Machine-learning estimates, not calculations

orthorhombic NiSi(001)/4H-CdBr2(0001) by surrogate r2SCAN+rVV10 (remark: this method failed a lab check: work of separation) → work of separation 0.3 J m⁻²
β-W(110)/C15 MgCu2(100) by surrogate r2SCAN+rVV10 → work of separation 3.82 J m⁻²
bcc Ta(110)/rhombohedral RbLuS2(10-14) by surrogate r2SCAN+rVV10 (remark: this method failed a lab check: work of separation) → work of separation 1.2 J m⁻²
CsCl-type NdCd(110)/cubic ScPdSb(110) by surrogate r2SCAN+rVV10 (remark: this method failed a lab check: work of separation) → work of separation 1.98 J m⁻²
chalcopyrite AgGaTe2(101)/α-BiTaO4(010) by surrogate r2SCAN+rVV10 → work of separation 0.35 J m⁻²
rhombohedral Zr3O(10-11)/CrB-type TaB(111) by surrogate r2SCAN+rVV10 → work of separation 3.63 J m⁻²
Fm-3m Pd(100) on Fm-3m Fe3Al(100) by surrogate r2SCAN+rVV10 → work of separation 4.34 J m⁻²
orthorhombic HfSi2(021)/rhombohedral Ba3W2O9(11-23) by surrogate r2SCAN+rVV10 (remark: this method failed a lab check: work of separation) → work of separation 0.89 J m⁻²
B2 YAg(100)/orthorhombic CaCl2(100) by surrogate r2SCAN+rVV10 (remark: this method failed a lab check: work of separation) → work of separation 0.61 J m⁻²
F-43m ZnTe(111)A on P63mc CdS(0001)A by surrogate r2SCAN+rVV10 → work of separation 1.32 J m⁻²
orthorhombic ZrSi(010)/trigonal HfSe2(0001) by surrogate r2SCAN+rVV10 (remark: this method failed a lab check: work of separation) → work of separation 0.35 J m⁻²
β-ZrMo2O8(20-1)/rhombohedral NaTmS2(0001) by surrogate r2SCAN+rVV10 → work of separation 0.6 J m⁻²
cubic MgPd(110)/cubic InP(110) by surrogate r2SCAN+rVV10 (remark: this method failed a lab check: work of separation) → work of separation 1.43 J m⁻²
Pm-3m SrTl(100) on R-3m RbHoSe2(10-11) by surrogate r2SCAN+rVV10 (remark: this method failed a lab check: work of separation) → work of separation 0.87 J m⁻²
Bi2O3(−101) covered by W(110) by surrogate r2SCAN+rVV10 (remark: this method failed a lab check: a work of adhesion's change between two substrates) → work of separation 2.14 J m⁻²
trigonal IrGe4(10-10)/orthorhombic RuSb2(010) by surrogate r2SCAN+rVV10 (remark: this method failed a lab check: work of separation) → work of separation 1.68 J m⁻²